Estimates from a network trained on simulations for materials that may not exist (not first-principles results).

As on the O site (AsO) in paracelsian (BaAl<sub>2</sub>Si<sub>2</sub>O<sub>8</sub>) (in the growth regime where the defect forms most readily) was studied in ML-r2SCAN with HSE06 band edges (remark: further charges may be stable), where its formation energy for E<sub>F</sub> in the middle of the band gap equals 3.2 eV.